According to ML-r2SCAN with HSE06's shift, amorphous GeAsSe (atomic ratio Ge:As:Se = 54:19:27) (remark: a learned potential made the glass; this method failed a lab check) has an estimated E_g (Tauc) of 0.54 eV.